Values estimated by a neural network for materials that may not exist (not simulated directly).

BaCdF6 [R-3m], (11-20) surface, from the bulk band edges by ML-HSE → ionization potential (IP) 9.6 eV
orthorhombic GaAuSiO5 [Pmma], (011) surface, from the bulk band edges by ML-HSE → ionization potential (IP) 8.8 eV
orthorhombic Zn2CdTeSe2 [Cmc2_1], (100) surface, from the bulk band edges by ML-HSE → ionization potential (IP) 6.0 eV
RbCdScCl6 [P-31c], (10-10) surface, from the bulk band edges by ML-HSE → ionization potential (IP) 8.4 eV
orthorhombic Sb2SiSe5 [Cmc2_1], (100) surface, from the bulk band edges by ML-r²SCAN → ionization potential (IP) 5.5 eV
rhombohedral LuNaS2 [R-3m], (21-31) surface, from the bulk band edges by ML-r²SCAN → ionization potential (IP) 5.3 eV
Al2(SeO3)F2 [Pnma], (010) surface, from the bulk band edges by ML-r2SCAN+U → ionization potential (IP) 8.0 eV
orthorhombic Ca7GeN6 [Pbcn], (001) surface, from the bulk band edges by ML-HSE → ionization potential (IP) 2.6 eV
monoclinic BiLuO4 [C2/c], (021) surface, from the bulk band edges by ML-r²SCAN → ionization potential (IP) 6.8 eV
Pa2Ta2FeCoO12 [Cmc21], (010) surface, from the bulk band edges by ML-HSE → ionization potential (IP) 6.2 eV
MnGaIO6 [P-31c], (10-10) surface, from the bulk band edges by ML-r²SCAN → ionization potential (IP) 6.6 eV
monoclinic Y3VSe8H3 [P2_1/m], (10-1) surface, from the bulk band edges by ML-r2SCAN+U → ionization potential (IP) 5.1 eV
orthorhombic HgCd2Te2Se [Cmc2_1], (310) surface, from the bulk band edges by ML-HSE → ionization potential (IP) 5.7 eV
triclinic C12H21NO4 [P1], (1-10) surface, from the bulk band edges by ML-HSE → ionization potential (IP) 6.2 eV
tetragonal AcNaOBr2 [P4/nmm], (103) surface, from the bulk band edges by ML-HSE → ionization potential (IP) 6.6 eV
orthorhombic Tl2BaSiSe4 [I222], (001) surface, from the bulk band edges by ML-HSE → ionization potential (IP) 4.8 eV
Cu2HfSe2S [C2/m], (100) surface, from the bulk band edges by ML-HSE → ionization potential (IP) 5.4 eV
Te2O5 [P21], (100) surface, from the bulk band edges by ML-HSE → ionization potential (IP) 9.2 eV
cubic RuGe [P2_13], (100) surface, from the bulk band edges by ML-HSE → ionization potential (IP) 4.7 eV
Mg3TaO5 [P2/c], (010) surface, from the bulk band edges by ML-HSE → ionization potential (IP) 3.1 eV
Mg2LaPN4 [Pmn21], (110) surface, from the bulk band edges by ML-HSE → ionization potential (IP) 3.4 eV
Li2MgSiO4 [Pmn21], (110) surface, from the bulk band edges by ML-r²SCAN → ionization potential (IP) 6.0 eV
Fe3SeS2 [P21/m], (001) surface, from the bulk band edges by ML-HSE → ionization potential (IP) 5.8 eV
orthorhombic Zn2In4Si8MoO23 [Aea2], (100) surface, from the bulk band edges by ML-r²SCAN → ionization potential (IP) 5.4 eV